Output of a DFT surrogate for real and hypothetical materials (not first-principles results)

With ML-r2SCAN+rVV10, we obtain for the (11-23) surface plane of Cu2PtBr6 (space group R-3, No. 148) (from the bulk band edges) a valence band maximum below the vacuum level of 5.98 eV. With ML-r2SCAN, we obtain for Y2Hf2O5Se2 (space group I4/mmm, No. 139) a CBM effective mass of 0.71 m₀. Calculations on La2Pd2O5(110) [P42/m] with a ScPd3(111) [Pm-3m] overlayer with ML-r2SCAN+rVV10 with HSE06 band edges (remark: this method failed a lab check) yield an n-type Schottky barrier of 0.74 eV. With ML-r2SCAN, we obtain for Y2Al3V9Bi2O33 (space group P-1, No. 2) a CBM effective mass of 8.0 m₀. With ML-r2SCAN+rVV10, we obtain for bilayer PtAsSe (remark: this method failed a lab check) a W_sep of 0.465 J/m2. Calculations on Cr incorporated on the Mg sublattice in Mg2SiO4 (magnesium orthosilicate) (space group P-3m1, No. 164) (optimal growth conditions for forming the defect) with ML-r2SCAN with HSE06 band edges (remark: further charges may be stable) yield a midgap formation energy of 0.68 eV. Calculations on Sc5Ba2C3 (space group R-3m, No. 166) with ML-PBEsol yield an electron-phonon resistivity at 300 K of 50 μΩ cm. With ML-r2SCAN+U, with HSE06's ε∞, we obtain for Ti5MnNb2Cr2O17 (space group Pna21) an εs of 30.7. With ML-r2SCAN+U+rVV10, we obtain for V8O15F (space group Pmm2) a plasma frequency of 1.22 eV. With ML-r2SCAN, we obtain for a-Te0.52Mo0.25Zr0.23 (remark: a learned potential made the glass) a mass density ρm of 6.48 g cm⁻³. Calculations on amorphous Ta45La34Si21 oxide with ML-r2SCAN (remark: a learned potential made the glass) yield an E_form of -3.24 eV/atom. Calculations on a neutral missing Cs atom in Cs2NbF6 (space group P-31m, No. 162) (Cs-rich regime) with ML-r2SCAN yield a ΔEf of 2.79 eV.